Rough figures, taken from calculations and perturbed at random

Task: estimate the approximate HSE06 result for Mg substituting for Al directly beside Y substituting for Al in α-Al2O3.
Answer: binding energy (Fermi level at the valence band's top) 0.41 eV

Task: estimate the approximate HSE06 result for S on O's site next to a vacancy of Si in alpha-quartz SiO2 in P3221.
Answer: binding energy in the neutral charge state 7.23 eV

Q: What does approximate HSE06 give for the Ba_Hf-Ba_Hf pair in monoclinic HfO2?
A: The pair binding energy at total charge -4 is 0.71 eV.

Task: estimate the approximate HSE06 result for N occupying one C site and Mg at a site normally held by C side by side in diamond.
Answer: neutral binding energy 5.61 eV

Q: What does approximate HSE06 give for one Fe atom in an interstitial position adjacent to the C-on-Si substitution in Si-I?
A: The complex binding energy for total charge +1 is 0.12 eV.

Q: What does approximate HSE06 give for the nearest-neighbour configuration of an extra Be atom between lattice sites and a single Mg atom replacing Ga in wurtzite GaN in P63mc?
A: The binding energy for E_F pinned at the conduction band's bottom is 1.42 eV.

Task: estimate the approximate HSE06 result for a complex of arsenic replacing a silicon atom and magnesium substituting for silicon in 4H-SiC in P63mc.
Answer: binding energy when E_F lies at the conduction band's bottom 1.11 eV

Task: estimate the approximate HSE06 result for Mg at a site normally held by Hf and one La atom in place of a host Hf atom side by side in Hf0.5Zr0.5O2 in hafnia's polar orthorhombic form, with Hf and Zr in alternate (001) planes (remark: the host may rearrange around Mg_Hf(0)).
Answer: binding energy of the neutral pair 1.48 eV

Q: What does approximate HSE06 give for Zn at a site normally held by Al as a nearest neighbour of Ca at a site normally held by Al in wurtzite AlN in P63mc?
A: The binding energy with the Fermi level at mid-gap is -0.48 eV.